Formula, Space group, Functional, Energy offset of the second conduction band from the first [eV]
CaYTaO5, C2/c, ML-DFT (r2SCAN), 0.21
Rb₃K₂TlF₆, No. 12, ML-DFT (r2SCAN), 0.83
GdBiOTe₂, No. 129, ML-r²SCAN+rVV10, 0.01
Na₂PtBr₄, No. 139, ML-r²SCAN+rVV10, 3.40
KRb2Li6BiB2O9, P1, ML-DFT (r2SCAN), 0.35
K₃PaSr₂Te₆, No. 12, ML-r²SCAN+rVV10, 0.09
YBiOSe₂, No. 129, ML-DFT (r2SCAN), 0.00
TlGaMo₂O₈, No. 164, ML-DFT (r2SCAN), 0.01
Sr₆Mg₇F₂₆, No. 71, ML-DFT (r2SCAN), 1.28
K₂RbBiBr₆, No. 225, ML-r²SCAN+rVV10, 0.27
Li₄Sn₃F₁₀, No. 15, ML-DFT (r2SCAN), 0.08
ScInO₃, No. 11, ML-DFT (r2SCAN), 1.48
BaBi3Te3IF4, P3m1, ML-r²SCAN+rVV10, 0.71
C14H12TlBrO, P-1, ML-r²SCAN+rVV10, 0.06
CdNbO₃Cl, No. 62, ML-r²SCAN+rVV10, 0.02
KRb₂AsCl₆, No. 146, ML-r²SCAN+rVV10, 0.22
KCaSb, P4/nmm, ML-r²SCAN+rVV10, 0.15
Rb₂MgAt₄, No. 139, ML-r²SCAN+rVV10, 1.24
AgHf₂TeO₈, No. 82, ML-DFT (r2SCAN), 3.70
Ba₃(BO₃)₂ (barium orthoborate), No. 58, ML-DFT (r2SCAN), 0.41
Ge₅H₁₄AsF₃O₂P₂, No. 2, ML-r²SCAN+rVV10, 0.16
Mn2GeF6, P-1, ML-DFT (r2SCAN), 0.68
Te₁₁H₁₁ClO₃, No. 4, ML-r²SCAN+rVV10, 0.02
C₅Cs₃N₃OS, No. 15, ML-r²SCAN+rVV10, 0.01